tetragonal AlCo2Si2 (space group P-4c2), neutral cobalt vacancy, Co-rich conditions by ML-r²SCAN -> formation energy 1.4 eV
monoclinic TiMgLi2O4 (space group C2), neutral oxygen vacancy, O-rich conditions by ML-r²SCAN -> formation energy 6.4 eV
orthorhombic FeMn3S4 (space group Pmn21), neutral sulfur vacancy, S-rich conditions by ML-r²SCAN -> formation energy 3.9 eV
rhombohedral Ir4RuPb3O14 (space group R-3m), neutral oxygen vacancy, O-rich conditions by ML-r²SCAN -> formation energy 0.6 eV
tetragonal Ta2CsO5F (space group P41212), neutral fluorine vacancy, F-rich conditions by ML-r²SCAN -> formation energy 6.2 eV
rhombohedral YLa2Na (space group R-3m), neutral yttrium vacancy, Y-rich conditions by ML-r²SCAN -> formation energy 1.3 eV
monoclinic NbAlBaO5 (space group C2/c), neutral barium vacancy, Ba-rich conditions by ML-r²SCAN -> formation energy 10.4 eV
orthorhombic InSnHf (space group Cmcm), neutral hafnium vacancy, Hf-rich conditions by ML-r²SCAN -> formation energy 1.7 eV
PbPoS3 (space group R3c), neutral Pb vacancy, Pb-rich by ML-r2SCAN+rVV10 -> formation energy 2.5 eV
NaTl2Rh3O8 (space group R3m), neutral O vacancy, O-rich by ML-r²SCAN -> formation energy 1.8 eV
Al2N (space group Pm), neutral N vacancy, N-rich by ML-r²SCAN -> formation energy 3.8 eV
tetragonal MgPbAg2S4 (space group I-4), neutral sulfur vacancy, S-rich conditions by ML-HSE06 -> formation energy 1.3 eV